Machine-learned estimates follow: all values approximate what the named method would give, and none is a calculation or measurement. Some random noise has been added.

Going by ML-estimated HSE06, the defect-pair binding energy for a single As atom replacing N and substitutional Ge on the Ga site on neighbouring sites in GaN (P63mc) (remark: all defects neutral) should be 0.38 eV.
Applied to one S atom in place of a host Si atom in the interfacial region of ZrW2 (relaxed from COD 1540828)/Si(110) (remark: an idealized interface), ML-estimated r2SCAN gives the best-site segregation energy (interface minus semiconductor interior) as -2.8 eV.
The ML-estimated HSE06 prediction for the interstitial trapping energy of germanium containing one Ag atom in an interstitial position attached to a vacant site bordered by two Te in substitutional positions (remark: all defects neutral) is 2.77 eV.
Method: ML-estimated HSE06; property: pair dissociation energy (energy needed to split the neutral pair into isolated neutral defects); structure: Cd at a site normally held by Ge with a vacancy left by a missing Ge atom as its nearest neighbour in rutile GeO2; value: about 0.54 eV.
When a pair of adjacent defects in Ge (Fd-3m) comprising a substitutional La atom and interstitial Ag is treated with ML-estimated HSE06, the pair binding energy (neutral charge states, negative if unbound) is about 2.19 eV.
